Q: What does ML-HSE06 hybrid DFT give for Cr1 N1 O5 Ta2 (Pc, No. 7)?
A: The below-bandgap Fresnel reflectance is 0.168.

Task: estimate the ML-HSE06 hybrid DFT result for F1 H6 Li4 O6 Tb1 (C2/m, No. 12).
Answer: below-bandgap Fresnel reflectance 0.0479

Task: estimate the ML-r²SCAN+rVV10 and HSE06 result for SrCaSb2Pt2S4F10 (P21).
Answer: below-bandgap Fresnel reflectance 0.104

Q: What does ML-HSE06 hybrid DFT give for Sr8MnBi3PN2 (Cc)?
A: The below-bandgap Fresnel reflectance is 0.245.

Task: estimate the ML-r2SCAN meta-GGA result for Cd1 O12 S3 Ti1 (R3c, No. 161).
Answer: below-bandgap Fresnel reflectance 0.075

Task: estimate the ML-HSE06 hybrid DFT result for BeSnGePbF8 (Pmn21).
Answer: below-bandgap Fresnel reflectance 0.0638

Task: estimate the ML-HSE06 hybrid DFT result for SrSc3O6(AsO4)2 (P21/m).
Answer: below-bandgap Fresnel reflectance 0.073

Q: What does ML-HSE06 hybrid DFT give for As15 Ca14 Mg7 Rb1 Sn1 (P-1, No. 2)?
A: The below-bandgap Fresnel reflectance is 0.220.